Estimates, from a fitted model

For each compound: ML-estimated electron effective mass [m₀]; ML-estimated volume per atom [Å³]
Cs2Ni3S4 | 1.40 24
Cd3N2 (cadmium nitride) | 0.0484 15.5
KCl2Br | 1.32 30
Cs2RbP | 0.300 40
KCdSb | 0.093 32
Zn2.95Cd1.05Se4 | 0.132 24
Nb1.4Ta0.6Tl4S11 | 1.39 26
Na3GdF6 | 7.9 13.9